Within ML-PBEsol, La2CaNi2Te3 (P4/nmm) is found to have a bulk modulus of 63 GPa.

I4/mmm Na2HgO2(110) on R-3m Ca2PI(10-14) was studied in ML-r²SCAN+rVV10 with HSE06 band edges, where its valence band offset of Na2HgO2 with respect to Ca2PI equals -2.20 eV.

A carbon substitutional on nitrogen (C_N) in SrMg3SiN4 (I41/a) was studied in ML-r²SCAN with HSE06 band edges (remark: further charges may be stable), where its (-/0) charge transition level above the VBM equals 1.62 eV.

Within ML-r2SCAN, La2CdPtO6 (P-1) (temperature: 300) is found to have a lattice contribution to the thermal conductivity at 300 K (directional average, single isotope per element, r2SCAN + BTE) of 3.6 W m-1 K-1.

Within ML-r²SCAN with HSE06 band edges, the V2B3/H-terminated diamond(100) interface (remark: this method failed a lab check) is found to have an n-type Schottky barrier of 4.91 eV.

Within ML-r2SCAN, TiTaN3 (Pcca) is found to have a heat of formation of -1.38 eV per atom.

Within ML-PBE0, Zn7Sb2O12 (C2/c) is found to have a heat of formation of -1.49 eV per atom.

Within ML-r2SCAN, amorphous Si0.95Nb0.05O2.02 (remark: a learned potential made the glass) is found to have a dielectric constant κ (static) of 3.99.

Within ML-r²SCAN+rVV10, HgAl2Se4 (I-4) (remark: without LO-TO splitting) is found to have a top zone-centre optical mode of 386 cm⁻¹.

Zn on In's site in AgHg2InS4 (Cm) was studied in an ML model of the study of a defect (r²SCAN+rVV10, against HSE06's band edges) (remark: further charges may be stable), where its ΔH_f of the defect at E_F = E_VBM + E_g/2 in its most favorable growth limit equals 0.46 eV.

NaSr3SbSe3 (P-42m) was studied in ML-HSE06, where its predicted band gap equals 0.37 eV.

Within ML-r²SCAN+rVV10, amorphous La56Nb44 oxide (remark: a learned potential made the glass) is found to have a material density of 5.63 g/cm3.